Values estimated by a neural network for real and hypothetical materials (not simulated directly).

[ML-r2SCAN+rVV10] BeTe (110)/As₂Te₃ (001) interface (remark: this method failed a lab check): work of separation = 0.2 J/m²
[ML-r2SCAN+rVV10] ZrS₂ (0001)/Ba₂Nb₅O₉ (001) interface (remark: this method failed a lab check): work of separation = 1.2 J/m²
[ML-r2SCAN+rVV10] HoHg (100)/rhombohedral Al₂O₃ (0001) interface (remark: this method failed a lab check): work of separation = 2.5 J/m²
[ML-r2SCAN+rVV10] YAlO₃ (001)/Y₂BiO₂ (103) interface (remark: this method failed a lab check): work of separation = 1.7 J/m²